Machine-learning estimates, not calculations

TiTe₂(0001) with a Ta₂Si(211) overlayer / estimated r²SCAN+rVV10 / interface separation energy 1.27 J m-2
P-31m Ta2N(11-2-1) on Fm-3m Co2MnSn(110) / estimated r²SCAN+rVV10 / interface separation energy 3.83 J m-2
NdGa₂(0001) with a CoPt(001) overlayer / estimated r²SCAN+rVV10 / interface separation energy 4.04 J m-2
TaNi₃(001) with a CrB(010) overlayer / estimated r²SCAN+rVV10 / interface separation energy 5.07 J m-2
InGaO₃(11-20) with a MoC(10-10) overlayer / estimated r²SCAN+rVV10 (remark: this method failed a lab check: work of separation) / interface separation energy 1.82 J m-2
F-43m CuI(111)B on P63/mmc YSF(0001) / estimated r²SCAN+rVV10 / interface separation energy 0.38 J m-2
Ti₅Si₄(101) with a Cu(111) overlayer / estimated r²SCAN+rVV10 / interface separation energy 3.15 J m-2
P6222 NbSi2(0001) on Pm-3m TaIr3(111) / estimated r²SCAN+rVV10 / interface separation energy 5.2 J m-2
CuS(0001) with a Cr₂AlC(0001) overlayer / estimated r²SCAN+rVV10 / interface separation energy 4.46 J m-2
I4/mcm Hf2Ge(211) on I4/mcm TiSb2(101) / estimated r²SCAN+rVV10 / interface separation energy 2.65 J m-2
KPrO₂(10-14) with a Ru₂Si(001) overlayer / estimated r²SCAN+rVV10 (remark: this method failed a lab check: work of separation) / interface separation energy 1 J m-2
Pt(110) with a LaSn₃(110) overlayer / estimated r²SCAN+rVV10 / interface separation energy 3.81 J m-2
Ba(110) on Ta2O5(111) (B-type pentoxide structure) / estimated r²SCAN+rVV10 (remark: this method failed a lab check: a work of adhesion's change between two substrates) / work of interfacial separation per unit area 1.55 J m-2
ZnAl₂Se₄(100) with a VB₂(10-11) overlayer / estimated r²SCAN+rVV10 (remark: this method failed a lab check: work of separation) / interface separation energy 0.67 J m-2
NdTe(100) with a NiSb₂(010) overlayer / estimated r²SCAN+rVV10 / interface separation energy 1.13 J m-2
CaHI(001) with a Tc(10-11) overlayer / estimated r²SCAN+rVV10 (remark: this method failed a lab check: work of separation) / interface separation energy 0.57 J m-2
BaTiF₆(11-20) with a TaSi₂(0001) overlayer / estimated r²SCAN+rVV10 (remark: this method failed a lab check: work of separation) / interface separation energy 0.76 J m-2
Ag(110) with a CoGe₂(111) overlayer / estimated r²SCAN+rVV10 / interface separation energy 1.75 J m-2
RbO(011) with a Li₂Te(110) overlayer / estimated r²SCAN+rVV10 / interface separation energy 0.28 J m-2
Pnma PdGe(011) on Fm-3m Th(100) / estimated r²SCAN+rVV10 / interface separation energy 3.09 J m-2
hexagonal MoS₂(0001) with a MoP(10-11) overlayer / estimated r²SCAN+rVV10 (remark: this method failed a lab check: work of separation) / interface separation energy 0.98 J m-2
RbErO₂(10-14) with a CuGaS₂(110) overlayer / estimated r²SCAN+rVV10 / interface separation energy 0.78 J m-2
WP₂(010) with a Hf₃AlN(010) overlayer / estimated r²SCAN+rVV10 / interface separation energy 3.47 J m-2
Zn(0001)–NiSi₂(111) interface / estimated r²SCAN+rVV10 (remark: this method has passed no lab check, and failed one on pairs that react) / work of interfacial separation per unit area 1.65 J m-2